Rough figures, taken from calculations and perturbed at random.

The value we adopt for the approximate r2SCAN+rVV10 with HSE06 band edges electron barrier from the lower sheet into the upper of 1L-WTeS/1L-PdS2 is about -0.51 eV.
[approximate r2SCAN+rVV10 with HSE06 band edges] The electron barrier from the lower sheet into the upper for 1L-InSe/1L-WTeSe is about -0.56 eV.
Method: approximate r2SCAN+rVV10 with HSE06 band edges; property: electron barrier from the lower sheet into the upper; structure: 1L-GaSe/1L-PbBi2Te4; value: 1.40 eV.
Property: electron barrier from the lower sheet into the upper; system: 1L-MoTe2/1L-ZnPS3; approximate r2SCAN+rVV10 with HSE06 band edges value: about 0.04 eV.
The entry for 1L-GaTe/1L-ZrS3 records the approximate r2SCAN+rVV10 with HSE06 band edges electron barrier from the lower sheet into the upper as about 1.10 eV.
We report the approximate r2SCAN+rVV10 with HSE06 band edges electron barrier from the lower sheet into the upper for 1L-BiOCl/1L-LaOCl as about -2.7 eV.
Property: electron barrier from the lower sheet into the upper; system: 1L-BiOBr/1L-Bi2Se3; approximate r2SCAN+rVV10 with HSE06 band edges value: 0.33 eV.
The approximate r2SCAN+rVV10 with HSE06 band edges result for the electron barrier from the lower sheet into the upper of 1L-MoSeS/1L-Bi2Se3 is 1.36 eV.
What does approximate r2SCAN+rVV10 with HSE06 band edges give for the electron barrier from the lower sheet into the upper of 1L-BiClTe/1L-phosphorene? -0.8 eV.
Result for 1L-PbBi2Te4/1L-HfS2, approximate r2SCAN+rVV10 with HSE06 band edges level, electron barrier from the lower sheet into the upper: about -0.1 eV.
For the electron barrier from the lower sheet into the upper of 1L-SnSe/1L-GaSe, approximate r2SCAN+rVV10 with HSE06 band edges yields 0.17 eV.
Entry for 1L-MoTeS/1L-WS2: approximate r2SCAN+rVV10 with HSE06 band edges electron barrier from the lower sheet into the upper = about -1.1 eV.
Question: For 1L-AlOCl/1L-SnS, what is the electron barrier from the lower sheet into the upper in approximate r2SCAN+rVV10 with HSE06 band edges? Answer: 1.63 eV.
Within approximate r2SCAN+rVV10 with HSE06 band edges, the electron barrier from the lower sheet into the upper for CdBr2 on MoSi2N4 comes to about 0.2 eV.
The approximate r2SCAN+rVV10 with HSE06 band edges functional places the electron barrier from the lower sheet into the upper for 1L-GaSe/1L-SnS2 at 1.1 eV.
The value we adopt for the approximate r2SCAN+rVV10 with HSE06 band edges electron barrier from the lower sheet into the upper of 1L-CF/1L-InSe is 0.02 eV.
Entry for PtTe2 on HfSe2 (remark: unreliable, as it has next to no gap): approximate r2SCAN+rVV10 with HSE06 band edges electron barrier from the lower sheet into the upper = 0.5 eV.
